Estimates, from a fitted model

For each compound: ML-estimated atomic volume [Å³]; ML-estimated modulus of compression [GPa]; ML-estimated energy of formation [eV/atom]; ML-estimated thermal conductivity λ [W/m·K]; ML-estimated polycrystalline Young's modulus [GPa]
GeH4Fe2P3O13 | 10.38, 67, -1.92, 1.99, 90
Pd2Ge12P7 | 19.10, 80, -0.20, 4.70, 110
Re2C3Br4O3 | 22.9, 12, -0.57, 3.38, 20
Nb8Ir | 17.49, 210, -0.19, 22.6, 190
CuAs7SbS7Br (P21/c, no. 14) | 25.1, 21, -0.20, 0.91, 31
BaSc3CuS6 | 21.0, 73, -2.00, 1.59, 100
Eu2Ge2Mo3H2S17 | 22.6, 28, -0.74, 1.59, 35
Co0.6Ni0.4Te2 | 22.5, 57, -0.23, 15.2, 72
Zr3BHClO2 (P-1, no. 2) | 13.43, 110, -2.17, 14.1, 160
Rb2Sm2Ti3O10 | 13.47, 110, -3.29, 1.65, 160
LiEu2(CN2)2F3 | 12.41, 74, -1.88, 3.98, 90
Na2SrMnP2O9 | 12.11, 75, -2.61, 2.09, 100
CsNd0.01La0.99S2 | 32.4, 39, -2.15, 1.49, 56
NaLi2TaTe4 | 32.7, 11, -0.74, 1.04, 11
Cs2TlAsS4 | 32.3, 16, -0.80, 0.53, 19
Co2B3Se3O12F7 | 12.34, 36, -1.77, 2.23, 51
BaV6Ir12 (R-3m) | 15.08, 230, -0.38, 11.3, 290
YCd2C2Cl3O6 | 16.20, 52, -1.91, 1.33, 51
Au0.95Ca0.05 | 17.67, 150, -0.07, 94, 79
Y10S14O | 21.8, 80, -2.51, 2.14, 90
Gd2SnAu2 | 23.4, 90, -0.85, 12.9, 100
Cu2SnLi | 14.69, 80, -0.18, 80, 100
AgS3I | 26.4, 17, -0.08, 0.62, 21
Na2CuGe | 22.2, 28, -0.14, 7.1, 39